Machine-learning estimates, not calculations

| compound | case | method | remark | result |
|---|---|---|---|---|
| α-Al2O3 | interstitial Cr and the Ni_i defect on neighbouring sites | ML-predicted HSE06 | - | charge-conserving binding energy for Cr_i(-1) + Ni_i(0) → Cr_i–Ni_i(-1) 1.04 eV |
| zinc-blende SiGe | nearest-neighbor pair of a Mn interstitial and Ag in place of one Ge atom, an ordered alloy | ML-HSE06 | shallow levels aren't counted | thermodynamic charge transition level (+1/0) from the valence band 0.21 eV |